Estimates, from a fitted model

# ML-estimated isotropic shear modulus [gigapascals]; ML-estimated bulk modulus [GPa]; ML-estimated Young's modulus [GPa]
CrFeF5 is 37.3 72 93
NbB1.84Ge0.16 is 195 270 482
Al2Sn2Se2S3 is 19.3 33 46.2
LiZrSe2 (P-3m1, no. 164) is 33.8 57 84
Si2Ag3Sb3MoPd3 is 28.2 100 79
AlBiNi2Rh2 is 55 160 149
TiMnNi2Sb2 is 53 100 136
BaSm2Ga2O7 is 74 140 185
CaZrNb2O5 is 88 170 224
Mg4Zr2As2PdO14 is 53 110 141
V2GaGe is 77 140 194
Rh2Ni is 116 240 303
Nb0.9975B0.0025 is 35.8 170 87
Ce0.78Y0.22 is 14.0 23 35.6
Fe0.68Ni0.32 (Fm-3m) is 54 120 142
RbMgScSe2O9 is 29.1 47 73
CdInCuS3 (F-43m) is 21.8 65 59
HfFeMo is 71 180 197
Ru2NiB2 is 119 290 312
MoNNb is 176 300 445
B3HoO9Sr3 is 43.4 80 106
Mg0.99Pb0.01O2H2 is 36.6 40 88
Ca6Al8Si5C8 is 79 100 185
ZrV2Sb4Ti4 is 63 110 161